Surrogate-model predictions for real and hypothetical materials

1. Sc6Ni5P in Immm: ML-r2SCAN current spin polarization 13 %
2. PbTe2Tl2 in R-3m, T = 300 K: ML-r²SCAN+rVV10 lattice component of thermal conductivity (κl) 0.73 W m-1 K-1
3. Am6HfO12 in R-3: ML-r2SCAN ρ_calc 11.0 g cm⁻³
4. ordered TaMo37.5W1.5 in P21/m: ML-r2SCAN volume per atom 15.8 Å³ per atom
5. Cd3Zr in Pm-3m: ML-r2SCAN imaginary dielectric function ε2 (interband only) at 5 eV 10.3
6. Al2Co3PtRu2Si3Zr in P-6m2: ML-r2SCAN elastic constant C33 328 GPa
7. Li4Si3O8 in R-3m: ML-r2SCAN r2SCAN band gap without spin-orbit coupling 6.08 eV
8. As3C3V4W2 in C2/c: ML-r2SCAN worst-axis ρ0λ 18.3 ×10⁻¹⁶ Ω m²